A fitted model's guesses for real and hypothetical materials (not simulated directly).

Calculations on a Ca0.5Pb0.5Zr0.75Sn0.25O3/Ba0.5Ca0.5Zr0.25Hf0.75O3 heterostructure, pseudomorphic on SrHf0.75Ti0.25O3(001) with an ML model of a dielectric-dependent hybrid + SOC (remark: this method failed a lab check) yield a conduction band offset ΔEc (positive if lower in the first layer) of 0.07 eV. With an ML model of a dielectric-dependent hybrid + SOC, we obtain for a β-AlGaO3/β-Al0.5In0.25Ga1.25O3 heterostructure, pseudomorphic on β-Ga2O3(−201) (remark: this method failed a lab check) a conduction band offset ΔEc (positive if lower in the first layer) of -0.55 eV. With an ML model of a dielectric-dependent hybrid + SOC, we obtain for PbHf0.75Sn0.25O3/BiIn0.25Lu0.75O3 on LaGa0.25Sc0.75O3(001) (remark: this method failed a lab check) a conduction band offset ΔEc (positive if lower in the first layer) of 0.78 eV. With an ML model of a dielectric-dependent hybrid + SOC, we obtain for CaZr0.75Hf0.25O3/Ba0.5Pb0.5Sn0.25Ti0.75O3 on SrTiO3(001) (remark: this method failed a lab check) a conduction band offset ΔEc (positive if lower in the first layer) of -2.40 eV. With an ML model of a dielectric-dependent hybrid + SOC, we obtain for a Ca0.5Pb0.5Zr0.25Ti0.75O3/KTaO3 heterostructure, pseudomorphic on PbSn0.75Ti0.25O3(001) (remark: this method failed a lab check) a conduction band offset ΔEc (positive if lower in the first layer) of 0.04 eV. Calculations on β-AlGaO3/β-Al0.5In0.5GaO3 on β-Al0.5Ga1.5O3(010) with an ML model of a dielectric-dependent hybrid + SOC (remark: this method failed a lab check) yield a conduction band offset ΔEc (positive if lower in the first layer) of -1.30 eV. With an ML model of a dielectric-dependent hybrid + SOC, we obtain for a β-Ga1.5Sc0.5O3/β-Al1.5In0.25Ga0.25O3 heterostructure, pseudomorphic on β-Al1.25In0.5Ga0.25O3(010) (remark: this method failed a lab check) a conduction band offset ΔEc (positive if lower in the first layer) of 0.43 eV. Calculations on β-AlIn0.25Ga0.75O3/β-Al1.25In0.25Ga0.5O3 on β-Al0.5Ga1.5O3(001) with an ML model of a dielectric-dependent hybrid + SOC (remark: this method failed a lab check) yield a conduction band offset ΔEc (positive if lower in the first layer) of 0.13 eV. With an ML model of a dielectric-dependent hybrid + SOC, we obtain for a Sr0.5Pb0.5Hf0.25Ge0.75O3/YIn0.25Al0.75O3 heterostructure, pseudomorphic on Sr0.5Pb0.5Hf0.25Ge0.75O3(001) (remark: this method failed a lab check) a conduction band offset ΔEc (positive if lower in the first layer) of 2.49 eV. Calculations on a BaTiO3/LaAlO3 heterostructure, pseudomorphic on SrTiO3(001) with an ML model of a dielectric-dependent hybrid + SOC (remark: this method failed a lab check) yield a conduction band offset ΔEc (positive if lower in the first layer) of 1.97 eV. Calculations on PbTiO3/AgTaO3 on SrSn0.5Ti0.5O3(001) with an ML model of a dielectric-dependent hybrid + SOC (remark: this method failed a lab check) yield a conduction band offset ΔEc (positive if lower in the first layer) of 0.40 eV. With an ML model of a dielectric-dependent hybrid + SOC, we obtain for a PbTi0.75Zr0.25O3/Ba0.5Sr0.5Hf0.25Ti0.75O3 heterostructure, pseudomorphic on KTaO3(001) (remark: this method failed a lab check) a conduction band offset ΔEc (positive if lower in the first layer) of 0.14 eV. With an ML model of a dielectric-dependent hybrid + SOC, we obtain for a β-Sc0.25In0.5Ga1.25O3/β-Al1.5In0.25Ga0.25O3 heterostructure, pseudomorphic on β-Al0.25In0.25Ga1.5O3(010) (remark: this method failed a lab check) a conduction band offset ΔEc (positive if lower in the first layer) of 1.15 eV. With an ML model of a dielectric-dependent hybrid + SOC, we obtain for a β-AlGa0.75In0.25O3/β-Al0.5In0.25Ga1.25O3 heterostructure, pseudomorphic on β-Al0.25Ga1.75O3(010) (remark: this method failed a lab check) a conduction band offset ΔEc (positive if lower in the first layer) of -0.40 eV. Calculations on a PbZrO3/BiInO3 heterostructure, pseudomorphic on CaZr0.75Ti0.25O3(001) with an ML model of a dielectric-dependent hybrid + SOC (remark: this method failed a lab check) yield a conduction band offset ΔEc (positive if lower in the first layer) of 0.33 eV. Calculations on a β-Ga1.75In0.25O3/β-In0.5Al1.5O3 heterostructure, pseudomorphic on β-AlGaO3(010) with an ML model of a dielectric-dependent hybrid + SOC (remark: this method failed a lab check) yield a conduction band offset ΔEc (positive if lower in the first layer) of 1.07 eV. Calculations on a NaTaO3/Ag0.5K0.5NbO3 heterostructure, pseudomorphic on SrSnO3(001) with an ML model of a dielectric-dependent hybrid + SOC (remark: this method failed a lab check) yield a conduction band offset ΔEc (positive if lower in the first layer) of -0.89 eV. Calculations on a β-In0.25Al0.75GaO3/β-Al1.25In0.25Ga0.5O3 heterostructure, pseudomorphic on β-Al0.25Ga1.75O3(010) with an ML model of a dielectric-dependent hybrid + SOC (remark: this method failed a lab check) yield a conduction band offset ΔEc (positive if lower in the first layer) of 0.24 eV. With an ML model of a dielectric-dependent hybrid + SOC, we obtain for Sr0.5Pb0.5HfO3/BaSnO3 on KTaO3(001) (remark: this method failed a lab check) a conduction band offset ΔEc (positive if lower in the first layer) of -1.70 eV. Calculations on a SrTi0.5Sn0.5O3/PbTiO3 heterostructure, pseudomorphic on KNbO3(001) with an ML model of a dielectric-dependent hybrid + SOC (remark: this method failed a lab check) yield a conduction band offset ΔEc (positive if lower in the first layer) of -1.39 eV. Calculations on Ba0.5Sr0.5TiO3/AgNbO3 on BaTiO3(001) with an ML model of a dielectric-dependent hybrid + SOC (remark: this method failed a lab check) yield a conduction band offset ΔEc (positive if lower in the first layer) of -0.49 eV. With an ML model of a dielectric-dependent hybrid + SOC, we obtain for β-Al1.25In0.5Ga0.25O3/β-Al0.5In0.25Ga1.25O3 on β-Al1.5In0.5O3(−201) (remark: this method failed a lab check) a conduction band offset ΔEc (positive if lower in the first layer) of -0.36 eV. Calculations on a BaTiO3/SrTi0.75Hf0.25O3 heterostructure, pseudomorphic on BaTiO3(001) with an ML model of a dielectric-dependent hybrid + SOC (remark: this method failed a lab check) yield a conduction band offset ΔEc (positive if lower in the first layer) of 0.19 eV. Calculations on a β-Ga0.75Al1.25O3/β-Ga1.5In0.5O3 heterostructure, pseudomorphic on β-Ga2O3(001) with an ML model of a dielectric-dependent hybrid + SOC (remark: this method failed a lab check) yield a conduction band offset ΔEc (positive if lower in the first layer) of -1.43 eV.